Learned estimates of DFT results

When a-SiO2/(U,Dy)Ox/a-HfO2 (U:Dy = 75:25 in the interlayer) is calculated with ML-r²SCAN (remark: a learned potential made the glass; this method failed a lab check; the HfO2 is largely crystalline), the ΔVt is -0.19 V.

We ran ML-r²SCAN on Ti on amorphous ZrO2 (remark: a learned potential made the glass) and found that its ideal work of separation with unrelaxed surfaces is 4.9 J/m^2.

We ran ML-r²SCAN on HfIr on amorphous Al2O3, with 2 O/nm² at the interface (remark: a learned potential made the glass; this method failed a lab check) and found that its effective metal work function is 4.0 eV.

When tetragonal P4 S12 Zr1 (I41/a, no. 88) is calculated with ML-r²SCAN, the effective hole mass is 4 m₀.

When the ML ZrS3/Mg (10-10) interface is calculated with ML-r2SCAN+rVV10 with HSE06 band edges (remark: this method failed a lab check), the electron injection barrier is 0.1 eV.

When tetragonal In2 Se1 V8(1 1 1) surface (P4/mmm, no. 123) is calculated with ML-r²SCAN, the work function Φ is 4.0 eV.

We ran ML-r²SCAN on NaMg3SbO6 (P213) (remark: without LO-TO splitting) and found that its highest phonon wavenumber at q = 0 (without LO–TO splitting) is 710 cm^-1.

When orthorhombic Cs2 Cu1 Ge1 (Cmcm, no. 63) is calculated with ML-GW (G0W0 from HSE06), the predicted E_gap is 1.1 eV.

When melt-quenched amorphous ZrO2-SiO2-HfO2 (molar ratio 63:25:12) is calculated with ML-r2SCAN+rVV10 (remark: a learned potential made the glass), the Young's modulus E is 118 GPa.

When GaAsSb (Sb fraction 0.25)/In0.1875Ga0.8125As0.3125P0.6875, pseudomorphic on GaAs(001) is calculated with ML-HSE06 with spin–orbit coupling (remark: this method failed a lab check), the conduction-band offset (second layer minus the first layer) is 0.2 eV.

We ran ML-r²SCAN on rhombohedral Be1 Gd2 Li4 O8 Si1(11-23) surface (R3m, no. 160) and found that its specific surface energy is 1.1 J/m^2.

We ran ML-HSE06 with spin–orbit coupling on AlSb/InGaAs (In fraction 0.8125), pseudomorphic on InP(001) (remark: this method failed a lab check) and found that its conduction-band offset (second layer minus the first layer) is -1.0 eV.

When monoclinic Ge2 Hf1 O6(1 1 0) surface (C2/c, no. 15) (from the bulk band edges) is calculated with ML-HSE, the E_vac − E_VBM is 8.7 eV.

We ran ML-HSE06 with spin–orbit coupling on InGaP (In fraction 0.4375)/AlGaAs (Al fraction 0.5625), pseudomorphic on In0.25Ga0.75P(001) (remark: this method failed a lab check) and found that its valence-band offset (first layer minus the second layer) is -0.2 eV.

When orthorhombic Ba2 Bi1 In1 Se5(1 0 0) surface (Cmc21, no. 36) (from the bulk band edges) is calculated with ML-HSE, the E_vac − E_VBM is 5.1 eV.

When GaAsSb (Sb fraction 0.9375)/AlAsSb (Sb fraction 0.6875), pseudomorphic on In0.625Al0.375As(001) is calculated with ML-HSE06 with spin–orbit coupling (remark: this method failed a lab check), the conduction-band offset (second layer minus the first layer) is 0.1 eV.

We ran ML-r²SCAN on monoclinic Ag2 Al1 Ga3 (C2/c, no. 15) and found that its plasma frequency is 6.7 eV.

When a neutral missing Ti atom (v_Ti) in orthorhombic Te5 Ti1 Zn1 (Cmcm, no. 63) (Ti-rich) is calculated with ML-r2SCAN+rVV10, the E_form is 4.3 eV.

We ran ML-r2SCANh on langasite-type barium niobium gallium silicate and found that its static dielectric constant ε0 is 12.

When crystalline Ti3Pt on amorphous Al2O3 is calculated with ML-r²SCAN (remark: a learned potential made the glass; this method failed a lab check), the effective metal work function is 3.9 eV.

We ran an ML model of a dielectric-dependent hybrid with spin–orbit coupling on β-Al0.75In0.5Ga0.75O3/β-(Al0.75Ga0.25)2O3, pseudomorphic on β-Ga2O3(010) (remark: this method failed a lab check) and found that its valence-band offset (first layer minus the second layer) is 0.2 eV.

When SmO_x-inserted amorphous SiO2/HfO2 at a cation dose of 3.6×10¹⁴ cm⁻² is calculated with ML-r²SCAN (remark: a learned potential made the glass; this method failed a lab check; the HfO2 is largely crystalline), the ΔVt is -0.49 V.

We ran ML-r²SCAN on amorphous Ir55Si34Y11 oxynitride with 47% N (remark: a learned potential made the glass) and found that its DC dielectric constant is 16.

When monoclinic Li4 Mn1 O6 Sb1 (C2, no. 5) is calculated with ML-HSE, the predicted E_gap is 2.8 eV.